Predictions of a model fitted to DFT for possibly hypothetical materials (not first-principles results).

YSn3/AlGaAs2(001) was studied in ML-r2SCAN, where its areal energy density of the interface equals 0.02 J/m^2. rock-salt MgO(100) deposited on rhombohedral NaYS2(10-14) was studied in ML-r2SCAN+rVV10 (remark: this method failed a lab check), where its work of separation equals 0.64 J/m^2.